Estimated by a model fitted to DFT

## sapphire (Al2O3), first-neighbour pair formed by Te at a site normally held by O and the Li-on-Al substitution
ML-HSE06 results
remark: shallow levels aren't counted
thermodynamic +3/+2 level above the valence band: 1 eV